Machine-learning estimates, not calculations

LaPd3(110) [Pm-3m] on SrAgP(10-10) [P6_3/mmc] was studied in estimated r2SCAN+rVV10 (remark: this method failed a lab check: work of separation), where its interface separation energy equals 1.7 J m-2.
Within estimated r2SCAN+rVV10, Sn(101) [I4_1/amd] on CsCuO(110) [Cmcm] (remark: this method failed a lab check: work of separation) is found to have an interface separation energy of 0.3 J m-2.
Fm-3m Pt(111) on Fd-3m MgCu2(110) was studied in estimated r2SCAN+rVV10, where its interface separation energy equals 3.9 J m-2.
SrMg(100) [Pm-3m] on PdGa(110) [P2_13] was studied in estimated r2SCAN+rVV10, where its interface separation energy equals 2.7 J m-2.